Surrogate-model predictions

{"compound": "c-In₂O₃", "system": "manganese atom occupying an indium lattice site next to a tungsten atom occupying an indium lattice site", "method": "estimated HSE06", "binding energy (positive if they attract) (Fermi level at the host's own trapped hole's level) [eV]": -1.16}
{"compound": "GeO2", "space_group": "P3121", "system": "Sb migration by the interstitial mechanism, α-quartz, charge -1", "method": "ML-HSE06", "migration barrier [eV]": 1.11}
{"compound": "2H-MoS₂", "system": "carbon atom occupying a sulfur lattice site next to a gallium atom occupying a molybdenum lattice site", "method": "ML-predicted HSE06", "remark": "shallow levels aren't counted", "transition level above valence band (-2/-3) [eV]": 1.29}
{"compound": "CaF₂", "space_group": "Fm3̄m, No. 225", "system": "phosphorus atom occupying a fluorine lattice site next to a selenium atom occupying a fluorine lattice site", "method": "ML-predicted HSE06", "binding energy (positive if they attract) (P_F(+2) + Se_F(+1) → P_F–Se_F(+3)) [eV]": 3.82}
{"compound": "wurtzite AlN", "system": "tin atom occupying an aluminum lattice site next to a strontium atom occupying an aluminum lattice site", "method": "surrogate HSE06", "binding energy (positive if they attract) (Fermi level at mid-gap) [eV]": 0.53}
{"compound": "InGaZnO₄", "space_group": "P2/m, No. 10", "system": "gallium-on-zinc antisite next to interstitial manganese, ordered alloy structure", "method": "ML-HSE06", "binding energy (positive if they attract) (Ga_Zn(+1) + Mn_i(0) → Ga_Zn–Mn_i(+1)) [eV]": 0.15}
{"compound": "diamond cubic Si", "space_group": "Fd3̄m, No. 227", "system": "interstitial beryllium next to interstitial carbon", "method": "ML-estimated HSE06", "remark": "shallow levels aren't counted", "transition level above valence band (+1/0) [eV]": 0.56}
{"compound": "theta-Al₂O₃", "system": "fluorine atom occupying an oxygen lattice site next to interstitial nickel", "method": "ML-predicted HSE06", "remark": "shallow levels aren't counted", "transition level above valence band (+1/-1) [eV]": 5.74}